Surrogate-model predictions

When substitutional Hf on the Zr sublattice beside substitutional Ba on the Zr sublattice in monoclinic ZrO2 (P21/c) is calculated with ML-HSE06 (remark: shallow levels aren't counted), the position of the 0/-2 level above the VBM is 1.59 eV. When Pd migration by the interstitial mechanism in GeO2 (P42/mnm) (rutile, charge +1) is calculated with estimated HSE06, the kinetic barrier to long-range diffusion is 0.4 eV. We ran ML-HSE06 on C on O's site next to Cu on Hf's site in HfZrO4 (Pc) (an ordered alloy) and found that its binding energy of the +3 complex is 4.81 eV. We ran ML-estimated HSE06 on the Ca vacancy adjacent to an extra O atom between lattice sites in fluorite CaF2 and found that its binding energy of the pair in charge state -1 is 1.84 eV. We ran estimated HSE06 on the K_W substitutional defect and O at a site normally held by S side by side in bulk 2H-WS2 and found that its fixed-charge binding energy (q = -3) is 1.06 eV. We ran ML-HSE06 on a complex of strontium on the aluminum site and yttrium substituting for aluminum in α-Al2O3 (R-3c) (remark: shallow levels aren't counted) and found that its 0/-1 level relative to the VBM is 1.3 eV. When the As_Sn-F_O complex in litharge-type SnO is calculated with ML-estimated HSE06, the binding energy for E_F pinned at mid-gap is 0.14 eV. When Zn occupying one C site with Mg on the Si sublattice as its nearest neighbour in 4H-SiC (P63mc) is calculated with ML-estimated HSE06 (remark: shallow levels aren't counted), the thermodynamic charge transition level (-2/-3) from the valence band is 2.69 eV. We ran estimated HSE06 on the Mn_i-N_i pair in rutile SnO2 (P42/mnm) (remark: shallow levels aren't counted) and found that its (+4/+3) level measured from the valence band maximum is 0.29 eV. We ran ML-predicted HSE06 on a complex of one Se atom in place of a host O atom and Ti at a site normally held by Hf at nearest-neighbour separation in monoclinic HfO2 (remark: shallow levels aren't counted) and found that its +4/+2 level below the conduction band minimum is 4.3 eV. When an extra, interstitial oxygen atom beside interstitial iron in diamond cubic Si is calculated with estimated HSE06 (remark: shallow levels aren't counted), the E(+1/0) − E_VBM is 0.75 eV. We ran ML-estimated HSE06 on the Cl_i defect next to C at a site normally held by N in wurtzite GaN (remark: shallow levels aren't counted) and found that its transition level above valence band (+2/+1) is 0.1 eV. We ran ML-estimated HSE06 on the +3 state of As_N with a neighbouring V_N in AlN (wurtzite) and found that its long-range migration barrier is 3.25 eV. When aluminum on the gallium site paired with phosphorus replacing a gallium atom in beta-Ga2O3 is calculated with ML-predicted HSE06, the association energy for Al_Ga(0) + P_Ga(0) → Al_Ga–P_Ga(0) is 0.04 eV. When substitutional Ge on the Zn sublattice diffusing with a Zn vacancy, q = 0 in ZnTe (zinc-blende) is calculated with ML-estimated r2SCAN, the migration enthalpy is 1.69 eV. We ran estimated HSE06 on the B_In-C_i complex in bixbyite In2O3 and found that its energy lowering upon pairing, B_In(0) + C_i(+4) → B_In–C_i(+4) is 2.31 eV. We ran estimated HSE06 on the Cu interstitial [0] in LaAlO3 (rhombohedral) and found that its migration barrier is 1.19 eV. When F on O's site next to Zr on Zn's site in wurtzite ZnO is calculated with surrogate HSE06, the binding energy evaluated at mid-gap is -1.17 eV. When a complex of aluminum substituting for titanium and substitutional calcium on the titanium sublattice in rutile TiO2 is calculated with ML-HSE06, the neutral-state association energy is 0.66 eV. We ran estimated HSE06 on Hf on Si's site next to a vacancy of Si in β-Si3N4 (remark: shallow levels aren't counted) and found that its ε(-3/-4) − E_V is 3.27 eV. We ran surrogate HSE06 on an extra, interstitial Na atom beside Ti in place of one B atom in bulk hexagonal BN and found that its E_B (neutral) is 2.74 eV. When the Mg_In substitutional defect directly beside one N atom in place of a host O atom in InGaZnO4 (P2/m) (an ordered alloy) is calculated with ML-predicted HSE06, the binding energy of the neutral pair is 0.53 eV. When Fe occupying one Ga site and Mn at a site normally held by Ga side by side in In0.5Ga0.5As, with In and Ga in alternate (001) planes (the real alloy is mostly random) is calculated with ML-estimated HSE06, the binding energy of the pair in charge state -1 is 0.2 eV. When magnesium hopping via vacancies in TaN (P-6m2) (WC-type, on N's site, paired with a vacancy of N) is calculated with surrogate r2SCAN, the rate-limiting migration barrier is 4.43 eV. We ran surrogate HSE06 on the As_Si-H_Si pair in SiGe, ordered as zinc blende (the real alloy is random) and found that its charge-neutral pair binding energy is 1.51 eV. When the Ge_Al-Sr_Al complex in zinc-blende AlAs is calculated with estimated HSE06 (remark: shallow levels aren't counted), the +2/+1 ionization level above the VBM is 0.03 eV.